Estimates, from a fitted model

Columns: ML-estimated band gap energy [electronvolts]; ML-estimated enthalpy of formation [eV/atom]; ML-estimated static dielectric constant; ML-estimated thermal conductivity [W/(m K)]
Rb0.2Cs0.8InTe3O8: 3.84, -1.43, 15.1, 1.1
Ag$_{2}$Rb$_{2}$S$_{11}$Si$_{2}$: 2.73, -0.66, 8.1, 0.75
Na2ZnTe2: 2.54, -0.85, 10.8, 1.1
Na4Gd4Ge9S4O22: 3.91, -2.28, 10.1, 2.1
MgAl$_{1.8}$Ga$_{0.2}$S$_{4}$: 4.06, -1.45, 10.1, 2.4
Mo$_{0.82}$W$_{0.18}$S$_{0.1}$Se$_{1.9}$: 1.57, -0.76, 13.7, 19
BiCeS$_{8}$V$_{2}$ [I4$_{1}$/amd, No. 141]: 0.80, -1.04, 21.4, 1.1
EuCu$_{2}$Ge$_{0.99}$Sn$_{0.01}$S$_{4}$: 2.25, -0.99, 10.9, 1.4
GdV$_{0.2}$As$_{0.8}$O$_{4}$: 4.07, -2.73, 11.2, 4.8
Mo$_{0.6}$O$_{5}$VW$_{0.4}$: 1.53, -2.19, 9.0, 2.9
Li0.8H0.2Si2N3: 6.28, -1.28, 8.6, 16
KBr0.8Cl0.2: 7.20, -2.08, 4.85, 2.8
Zn$_{0.97}$Mn$_{2.03}$O$_{4}$: 2.06, -2.01, 11.0, 4.9
SiH$_{3}$CS$_{5}$: 3.22, -0.30, 5.2, 2.0
K$_{2.97}$Rb$_{0.03}$Ta$_{2}$AsS$_{11}$: 2.21, -0.93, 9.3, 1.0
Mg$_{3}$N$_{7}$Ta$_{3}$: 2.05, -1.31, 32.3, 6.5